These calculated values have been blurred a little, so none is exact.

Property: conduction band lineup (Si0.75Ge0.25 measured from Si); system: the Si0.75Ge0.25-on-Si(110) heterojunction (remark: the alloy is an ordered stand-in); approximate DFT-HSE06 value: -0.04 eV.
Based on approximate DFT-r2SCAN, the conduction band lineup (Al0.5Ga0.5As measured from GaAs) for the Al0.5Ga0.5As-on-GaAs(001) heterointerface is estimated at about 0.18 eV.
The predicted conduction band lineup (AlN measured from GaN) for the interface of AlN on GaN(0001), using approximate DFT-r2SCAN, is 1.6 eV.
At the approximate DFT-HSE06 level, the conduction band lineup (GaP measured from Si) for the interface of GaP on Si(001) is 0.3 eV.
The approximate DFT-HSE06 functional places the conduction band lineup (Si0.75Ge0.25 measured from Si) for the Si0.75Ge0.25-on-Si(001) heterojunction (remark: the alloy is an ordered stand-in) at about -0.1 eV.
The approximate DFT-HSE06 value of the conduction band lineup (Si0.5Ge0.5 measured from Ge) for the Si0.5Ge0.5-on-Ge(001) heterojunction (remark: the alloy is an ordered stand-in) is about -0.26 eV.
According to approximate DFT-r2SCAN, the conduction band lineup (Ge measured from Si) for the Ge/Si(110) interface equals -0.18 eV.
With exchange and correlation described by approximate DFT-HSE06, the conduction band lineup (Si0.75Ge0.25 measured from Si) for the interface of Si0.75Ge0.25 on Si(110) (remark: the alloy is an ordered stand-in) is about -0.01 eV.
